Surrogate-model predictions

Crystal	Symmetry	System	Method	Remark	Result
α-BeO	-	I_O–Zr_Be pair	ML-HSE06	shallow levels aren't counted	(2+/+) level relative to the valence band maximum 5.07 eV
α-quartz SiO₂	P3₂21, #154	Na_Si–Kᵢ pair	ML-HSE06	shallow levels aren't counted	(−/2−) level relative to the valence band maximum 3.81 eV
cubic Sc2O3	Ia-3	Ti on Sc's site next to interstitial H	ML-estimated HSE06	shallow levels aren't counted	(−/2−) level relative to the valence band maximum 5.36 eV
alpha-Al2O3	R-3c	interstitial Cl next to interstitial Li	ML-predicted HSE06	shallow levels aren't counted	(2+/+) level relative to the valence band maximum 2.88 eV
baddeleyite-type HfO₂	-	Lu_Hf–Si_O pair	surrogate HSE06	shallow levels aren't counted	(5+/3+) level relative to the valence band maximum 2.25 eV
cubic ZnS	-	C_S–Si_S pair	surrogate HSE06	shallow levels aren't counted	(−/2−) level relative to the valence band maximum 1.93 eV
ordered Hf₀.₅Zr₀.₅O₂	Pc, #7	Te_O–Hᵢ pair, ordered alloy phase	ML-predicted HSE06	shallow levels aren't counted	(−/3−) level relative to the valence band maximum 5.3 eV
monoclinic Ga₂O₃	-	C_Ga–Ti_Ga pair	ML-predicted HSE06	shallow levels aren't counted	(3+/2+) level relative to the valence band maximum 0.1 eV
β-Si₃N₄	-	Li_Si–Feᵢ pair	ML-HSE06	shallow levels aren't counted	(0/−) level relative to the valence band maximum 2.06 eV
rutile SnO2	P42/mnm	Cl on O's site next to In on Sn's site	estimated HSE06	shallow levels aren't counted	(+/0) level relative to the valence band maximum 0.56 eV
4H-SiC	P63mc	Hf on C's site next to P on C's site	ML-HSE06	shallow levels aren't counted	(2+/+) level relative to the valence band maximum 1.11 eV
monoclinic ZrO2	P21/c	S on O's site next to interstitial Cu	ML-HSE06	shallow levels aren't counted	(6+/4+) level relative to the valence band maximum 1.04 eV
anatase TiO₂	I4₁/amd, #141	Si_O–Va_Ti pair	surrogate HSE06	shallow levels aren't counted	(4+/2+) level relative to the valence band maximum 1.73 eV
Si2N2O	Cmc21	P on N's site next to Y on Si's site	estimated HSE06	shallow levels aren't counted	(3+/2+) level relative to the valence band maximum 0.8 eV
cubic diamond (C)	-	Feᵢ–Naᵢ pair	ML-predicted HSE06	shallow levels aren't counted	(2+/+) level relative to the valence band maximum 2.46 eV
HfSiO₄	I4₁/amd, #141	Al_Si–C_Hf pair	surrogate HSE06	shallow levels aren't counted	(3−/4−) level relative to the valence band maximum 6.64 eV